Rough figures, taken from calculations and perturbed at random

crystal  system  method  remark  result
monoclinic HfO2  S on O's site next to Zr on Hf's site  approximate HSE06  S_O–Zr_Hf(+6) has rearranged away from the named sites; S_O–Zr_Hf(+6) may not be converged  energy of the +6/+4 transition below the conduction band bottom 4.46 eV
wurtzite GaN  complex of As substituting for N and one C atom in place of a host N atom at nearest-neighbour separation  approximate HSE06  -  binding energy (attraction positive) for As_N(0) + C_N(0) → As_N–C_N(0) 0.72 eV